Estimates, from a fitted model

Columns: ML-estimated enthalpy of formation [eV per atom]; ML-estimated atomic volume [Å³]; ML-estimated Debye characteristic temperature [K]; ML-estimated incompressibility [GPa]; ML-estimated thermal conductivity [W/m·K]
AuCu7 -0.03 12.47 307 148 234
NdCoS3 -1.44 18.50 328 84 1.89
Y2MgGe2O8 -3.00 12.50 502 136 3.61
AlNi2 -0.49 11.57 439 172 36.3
SrScF6 -3.94 13.35 354 60 3.31
Zn0.513Fe2.2158Cr0.2462O4 -1.80 10.60 544 186 7.0
orthorhombic CsScF4 [#62] -3.88 17.87 276 35.6 1.71
Ag0.03Tl0.97Br -0.88 32.1 122 21.0 0.444
CsBCl4 -1.64 30.4 131 8.7 0.78
Sr3Co2As6W3O26 -2.01 13.41 337 68 1.58
Cs2KYCl6 -2.51 34.2 179 17.9 0.82
cubic Cs2Sn0.9Te0.1Cl6 [#225] -1.74 31.1 131 10.1 0.67
monoclinic FeSe0.0133S1.3167 [#12] -0.55 16.24 303 44.9 3.82
orthorhombic Yb2Te3 [#70] -1.48 32.5 167 44.0 1.18
Rb3H(MoO4)2 -2.07 17.95 216 24.0 1.29
Y5P24 -0.67 20.0 411 66 5.1
Ti3Sb2 -0.64 19.32 276 100 3.27
Tb3BrO4 -3.68 17.09 318 97 3.42
SiAu2 -0.05 16.72 189 132 26.5
YRu2 -0.26 17.71 263 174 13.8
Rh2Pt11 0.02 14.89 251 269 49.1
Ta2Ir4O13 -1.61 10.99 436 281 16.2
SrY2Te4 -1.73 33.8 196 42.1 1.31
tetragonal CuMo6 [#139] 0.07 15.16 410 246 28.4